Values estimated by a neural network for real and hypothetical materials (not calculations).

According to ML-HSE, a C_O center in Y₃ScO₆ (space group R3̄) (remark: further charges may be stable) has a (0/−1) acceptor level below the conduction band of 2.78 eV.
According to ML-HSE, a Zn_In center in Ba₃InSe₄Br (space group I4/mcm) (remark: further charges may be stable) has a (0/−1) acceptor level below the conduction band of 2.59 eV.
According to ML-DD-RSH-CAM, a Se_Y center in Y₃ScSe₆ (space group R3̄) (remark: further charges may be stable) has a (0/−1) acceptor level below the conduction band of 1.80 eV.
According to ML-r2SCAN+rVV10 with HSE06 band edges, a V_Ge center in Ba₃SnGe₃Se (space group Fmm2) (remark: further charges may be stable) has a (0/−1) acceptor level below the conduction band of 0.24 eV.
At the ML-HSE level, a Zn_Ag center in AgZnBF₆ (space group P3̄1c) (remark: further charges may be stable) shows a (0/−1) acceptor level below the conduction band of 0.65 eV.
According to ML-DD-RSH-CAM, an O_Te center in Te (space group P3₁21) (remark: further charges may be stable) has a (0/−1) acceptor level below the conduction band of 0.24 eV.
At the ML-HSE level, a C_P center in SiP (space group Cmc2₁) (remark: further charges may be stable) shows a (0/−1) acceptor level below the conduction band of 1.13 eV.
At the ML-r2SCAN+rVV10 with HSE06 band edges level, a Sb_Mo center in MoSeS (space group P6₃mc) (remark: further charges may be stable) shows a (0/−1) acceptor level below the conduction band of 0.89 eV.
According to ML-r2SCAN+rVV10 with HSE06 band edges, an Y_Ba center in LiBaP (space group P6̄m2) (remark: further charges may be stable) has a (0/−1) acceptor level below the conduction band of 0.01 eV.
According to ML-HSE, Ge on As's site in Sr2MgAs2 (space group Cmc21) (remark: further charges may be stable) has a (0/−1) acceptor level below the conduction band of 1.15 eV.
According to ML-DD-RSH-CAM, a Li_Zn center in Zn₂Ge₂AsP₃ (space group C2) (remark: further charges may be stable) has a (0/−1) acceptor level below the conduction band of 1.81 eV.
According to ML-r2SCAN+rVV10 with HSE06 band edges, a Ni_In center in Ag₂In₂OS₃ (space group C2) (remark: further charges may be stable) has a (0/−1) acceptor level below the conduction band of 0.72 eV.
According to ML-r2SCAN with HSE06 band edges, a Sb_Sn center in Cd₂SnGeP₄ (space group I4̄) (remark: further charges may be stable) has a (0/−1) acceptor level below the conduction band of 0.01 eV.
At the ML-r2SCAN+rVV10 with HSE06 band edges level, a C_As center in Ag₃AsSe₄ (space group Pmn2₁) (remark: further charges may be stable) shows a (0/−1) acceptor level below the conduction band of 0.74 eV.
According to ML-HSE, Be vacancy in Sr2Zn2Be3 (space group C2/m) (remark: further charges may be stable) has a (0/−1) acceptor level below the conduction band of 0.67 eV.
At the ML-r2SCAN+rVV10 with HSE06 band edges level, a F_S center in ZrS₃ (space group Cmcm) (remark: further charges may be stable) shows a (0/−1) acceptor level below the conduction band of 0.17 eV.
According to ML-r2SCAN with HSE06 band edges, a N_O center in Al₂Ge₂O₇ (space group C2/c) (remark: further charges may be stable) has a (0/−1) acceptor level below the conduction band of 2.82 eV.
According to ML-DD-RSH-CAM, Cu on In's site in InGa3As4 (space group P-43m) (remark: further charges may be stable) has a (0/−1) acceptor level below the conduction band of 0.92 eV.
According to ML-HSE, a Li_Zn center in Zn₃BeTe₄ (space group I4̄2m) (remark: further charges may be stable) has a (0/−1) acceptor level below the conduction band of 2.74 eV.
At the ML-HSE level, a Ga_Ge center in Ba₂GeTe₂Se₂ (space group P2₁/m) (remark: further charges may be stable) shows a (0/−1) acceptor level below the conduction band of 1.32 eV.
According to ML-HSE, a Geᵢ center in Pb₂GeSe₄ (space group P2₁/m) (remark: further charges may be stable) has a (0/−1) acceptor level below the conduction band of 0.32 eV.
At the ML-r2SCAN+rVV10 with HSE06 band edges level, a N_Se center in Ge₃SSe₂ (space group P6̄2m) (remark: further charges may be stable) shows a (0/−1) acceptor level below the conduction band of 0.91 eV.
At the ML-r2SCAN with HSE06 band edges level, a Li_Ca center in double perovskite Sr₂CaWO₆ (space group P2₁/c) (remark: further charges may be stable) shows a (0/−1) acceptor level below the conduction band of 3.43 eV.
At the ML-DD-RSH-CAM level, Ti on Nb's site in LaNbO4 (space group I41/a) (remark: further charges may be stable) shows a (0/−1) acceptor level below the conduction band of 4.86 eV.